Surrogate-model predictions

| compound | space group | system | functional | remark | result |
|---|---|---|---|---|---|
| monoclinic ZrO2 | P21/c | Fe on the Zr site complexed with Sr on the Zr site | ML-hybrid DFT (HSE06) | shallow levels aren't counted | transition level ε(4-/3-) measured down from the CBM 1.36 eV |
| fluorite-type CaF2 | - | Mo diffusing interstitially, q = +4 | ML-estimated DFT (r2SCAN) | - | migration barrier 2.46 eV |
| 3C-SiC | - | Si-vacancy-assisted migration of Si-site Sn, q = 0 | ML-DFT (r2SCAN) | - | migration barrier 5.57 eV |
| tetragonal SnO | - | Ag diffusing interstitially, q = +2 | estimated hybrid DFT (HSE06) | - | migration barrier 0.61 eV |
| HfZrO4 | Pc | Li on the Zr site complexed with W on the Hf site, an ordered alloy | ML-predicted hybrid DFT (HSE06) | - | binding energy (> 0 is attractive) for neutral pair from neutral constituents 4.68 eV |
| monoclinic HfO2 | P21/c | Al on Hf's site next to a vacancy of Hf | ML-hybrid DFT (HSE06) | - | binding energy (> 0 is attractive) for Al_Hf^{1-} + V_Hf^{2-} -> (Al_Hf-V_Hf)^{3-} 0.76 eV |
| α-Al2O3 | - | P on the O site complexed with a Cu interstitial | ML-estimated hybrid DFT (HSE06) | shallow levels aren't counted | transition level ε(1+/2+) measured from the VBM 2.7 eV |
| bixbyite In2O3 | Ia-3 | Ti on In's site next to W on In's site | ML-estimated hybrid DFT (HSE06) | - | binding energy (> 0 is attractive) for neutral pair from neutral constituents -0.51 eV |